Machine-learning estimates, not calculations

With estimated HSE06 hybrid DFT, we obtain for the P–H complex (P_Al–H_i) in alpha-alumina (R-3c) (remark: shallow levels aren't counted) an Ec − ε(-3/-5) of 0.23 eV. Calculations on the Y–Zn complex (Y_Ca–Zn_Ca) in fluorite calcium fluoride with ML-predicted HSE06 hybrid DFT (remark: shallow levels aren't counted) yield an Ec − ε(+1/-1) of 1.82 eV. Calculations on the Ca–Cu complex (Ca_Hf–Cu_Hf) in monoclinic hafnium oxide (P2_1/c) with ML-HSE06 hybrid DFT (remark: shallow levels aren't counted) yield an Ec − ε(-2/-3) of 3.93 eV. Calculations on Y on Si's site next to a vacancy of Si in alpha-quartz SiO2 (P3221) with ML-HSE06 hybrid DFT (remark: shallow levels aren't counted) yield an Ec − ε(0/-1) of 5.42 eV. Calculations on the Fe–H complex (Fe_Y–H_i) in cubic yttrium oxide (Ia-3) with surrogate HSE06 hybrid DFT (remark: shallow levels aren't counted) yield an Ec − ε(+1/0) of 3.1 eV. Calculations on the Se–vacancy complex (Se_P–V_Ga) in zinc-blende gallium phosphide (F-43m) with ML-estimated HSE06 hybrid DFT (remark: shallow levels aren't counted) yield an Ec − ε(+1/0) of 2.2 eV. Calculations on Ga on As's site next to Lu on Ga's site in zinc-blende GaAs (F-43m) with ML-estimated HSE06 hybrid DFT (remark: shallow levels aren't counted) yield an Ec − ε(-1/-2) of 0.44 eV. Calculations on the C–W complex (C_O–W_Zr) in ordered Hf0.5Zr0.5O2 (Pc) (modeled as an ordered alloy) with surrogate HSE06 hybrid DFT (remark: shallow levels aren't counted) yield an Ec − ε(-1/-2) of 0.77 eV. With ML-HSE06 hybrid DFT, we obtain for the Mo–Cu complex (Mo_Ce–Cu_i) in ceria (CeO2) (remark: shallow levels aren't counted) an Ec − ε(+2/+1) of 0.88 eV. Calculations on the Ba–Si complex (Ba_La–Si_La) in A-lanthanum oxide with ML-predicted HSE06 hybrid DFT (remark: shallow levels aren't counted) yield an Ec − ε(+2/+1) of 4.62 eV. With estimated HSE06 hybrid DFT, we obtain for Bi on Si's site next to Ge on Si's site in 4H-SiC (P63mc) (remark: shallow levels aren't counted) an Ec − ε(+1/-1) of 0.71 eV. Calculations on a pair made of Al replacing In and the vanadium interstitial in ZB indium phosphide with ML-HSE06 hybrid DFT (remark: shallow levels aren't counted) yield an Ec − ε(+2/+1) of 0.64 eV. Calculations on Ni on B's site next to interstitial F in cubic BAs (F-43m) with surrogate HSE06 hybrid DFT (remark: shallow levels aren't counted) yield an Ec − ε(0/-1) of 1.1 eV. Calculations on the C–Re complex (C_Al–Re_Al) in 2H-aluminum nitride with surrogate HSE06 hybrid DFT (remark: shallow levels aren't counted) yield an Ec − ε(-2/-3) of 0.68 eV. Calculations on the P–Li complex (P_In–Li_i) in bixbyite indium oxide with ML-HSE06 hybrid DFT (remark: shallow levels aren't counted) yield an Ec − ε(+3/+1) of 0.42 eV. With ML-HSE06 hybrid DFT, we obtain for the F–Lu complex (F_N–Lu_Si) in sinoite (disilicon dinitride oxide) (remark: shallow levels aren't counted) an Ec − ε(-1/-3) of 0.66 eV.